Approximate values from a learned model for known or invented materials.

ML-r²SCAN with HSE06's shift run on amorphous Sn21.8W7.1Zn3.2O67.9 (remark: a learned potential made the glass; this method failed a lab check) finished: estimated Tauc gap = 3.32 eV
ML-r²SCAN with HSE06's shift run on amorphous Ti11La9.4Ta9.1W2.9O67.6 (remark: a learned potential made the glass; this method failed a lab check) finished: estimated Tauc gap = 4.33 eV
ML-r²SCAN with HSE06's shift run on amorphous GaGeTeS (atomic ratio Ga:Ge:Te:S = 60:9:6:25) (remark: a learned potential made the glass; this method failed a lab check) finished: estimated Tauc gap = 0.91 eV
ML-r²SCAN with HSE06's shift run on amorphous GeSbSeS (atomic ratio Ge:Sb:Se:S = 13:35:41:11) (remark: a learned potential made the glass; this method failed a lab check) finished: estimated Tauc gap = 1.04 eV
ML-r²SCAN with HSE06's shift run on amorphous Sb45Ge12Te43 (remark: a learned potential made the glass; this method failed a lab check) finished: estimated Tauc gap = 0.41 eV
ML-r²SCAN with HSE06's shift run on amorphous GeSbSe (atomic ratio Ge:Sb:Se = 22:16:62) (remark: a learned potential made the glass; this method failed a lab check) finished: estimated Tauc gap = 1.55 eV
ML-r²SCAN with HSE06's shift run on amorphous GeTeSeS (atomic ratio Ge:Te:Se:S = 16:24:22:38) (remark: a learned potential made the glass; this method failed a lab check) finished: estimated Tauc gap = 1.24 eV
ML-r²SCAN with HSE06's shift run on amorphous SbSeS (atomic ratio Sb:Se:S = 41:36:23) (remark: a learned potential made the glass; this method failed a lab check) finished: estimated Tauc gap = 1.51 eV
ML-r²SCAN with HSE06's shift run on amorphous Si–Mg–O–N (29 at.% Si, 13 at.% Mg, 31.9 at.% O and 26.1 at.% N) (remark: a learned potential made the glass; this method failed a lab check) finished: estimated Tauc gap = 5.11 eV
ML-r²SCAN with HSE06's shift run on amorphous Hf25.8Ge4.4Al3.7O66 (remark: a learned potential made the glass; this method failed a lab check) finished: estimated Tauc gap = 5.39 eV
ML-r²SCAN with HSE06's shift run on amorphous Nb71Ti29 oxide (remark: a learned potential made the glass; this method failed a lab check) finished: estimated Tauc gap = 4.11 eV
ML-r²SCAN with HSE06's shift run on amorphous Ta17.9Te10Si2.4O69.7 (remark: a learned potential made the glass; this method failed a lab check) finished: estimated Tauc gap = 4.19 eV
ML-r²SCAN with HSE06's shift run on amorphous HfAs (atomic ratio Hf:As = 76:24) (remark: a learned potential made the glass; this method failed a lab check) finished: estimated Tauc gap = 2.80 eV
ML-r²SCAN with HSE06's shift run on amorphous Pb23.3Te11.8Bi7.2O57.7 (remark: a learned potential made the glass; this method failed a lab check) finished: estimated Tauc gap = 3.07 eV
ML-r²SCAN with HSE06's shift run on amorphous Bi36.8Y3.2O60 (remark: a learned potential made the glass; this method failed a lab check) finished: estimated Tauc gap = 2.97 eV
ML-r²SCAN with HSE06's shift run on amorphous Hf54Te36Ti10 oxide (remark: a learned potential made the glass; this method failed a lab check) finished: estimated Tauc gap = 3.92 eV